Estimated by a model fitted to DFT

{"compound": "rhombohedral CaPtF6(01-12) covered by fcc Au(110)", "method": "ML-r²SCAN+rVV10", "remark": "this method failed a lab check: work of separation", "work of separation (WoS) [J/m²]": 0.61}
{"compound": "γ-AgI(110) covered by hexagonal Nb2AlC(0001)", "method": "ML-r²SCAN+rVV10", "remark": "this method failed a lab check: work of separation", "work of separation (WoS) [J/m²]": 1.86}
{"compound": "Immm V3B4(001) on P63/mmc MnAs(10-11)", "method": "ML-r²SCAN+rVV10", "work of separation (WoS) [J/m²]": 3.25}
{"compound": "P6322 BaAl2O4(0001) on P42/nmc ZrO2(100)", "method": "ML-r²SCAN+rVV10", "work of separation (WoS) [J/m²]": 2.05}
{"compound": "I41/amd Sn(101) on Cmcm Y3Ge4(001)", "method": "ML-r²SCAN+rVV10", "work of separation (WoS) [J/m²]": 1.46}
{"compound": "P213 CoSi(100) on Cmcm BaZnOS(010)", "method": "ML-r²SCAN+rVV10", "remark": "this method failed a lab check: work of separation", "work of separation (WoS) [J/m²]": 0.85}
{"compound": "cubic ScSb(100) covered by hexagonal SrAg5(10-10)", "method": "ML-r²SCAN+rVV10", "work of separation (WoS) [J/m²]": 1.24}
{"compound": "zinc-blende BeTe(110) covered by orthorhombic ZrGe2(021)", "method": "ML-r²SCAN+rVV10", "remark": "this method failed a lab check: work of separation", "work of separation (WoS) [J/m²]": 0.93}
{"compound": "trigonal NiTe2(0001) covered by cubic CoSi2(111)", "method": "ML-r²SCAN+rVV10", "work of separation (WoS) [J/m²]": 1.45}
{"compound": "rock-salt LiF(100) covered by tetragonal Cu2CdSnS4(001)", "method": "ML-r²SCAN+rVV10", "work of separation (WoS) [J/m²]": 0.27}
{"compound": "cubic BaMoO3(100) covered by cubic Fe(110)", "method": "ML-r²SCAN+rVV10", "work of separation (WoS) [J/m²]": 2.83}
{"compound": "cubic Laves phase NdPt2(111) covered by AlB2-type ThNi2(0001)", "method": "ML-r²SCAN+rVV10", "work of separation (WoS) [J/m²]": 3.78}
{"compound": "rhombohedral PdCoO2(0001) covered by rhombohedral As(0001)", "method": "ML-r²SCAN+rVV10", "work of separation (WoS) [J/m²]": 2.89}
{"compound": "CsCl-type NdCd(100) covered by tetragonal HfH2(101)", "method": "ML-r²SCAN+rVV10", "work of separation (WoS) [J/m²]": 2}
{"compound": "tetragonal Ba2HfS4(001) covered by cubic Ca3SnO(110)", "method": "ML-r²SCAN+rVV10", "work of separation (WoS) [J/m²]": 0.69}
{"compound": "anti-ThCr2Si2-type La2BiO2(101) covered by rhombohedral Bi(0001)", "method": "ML-r²SCAN+rVV10", "work of separation (WoS) [J/m²]": 0.59}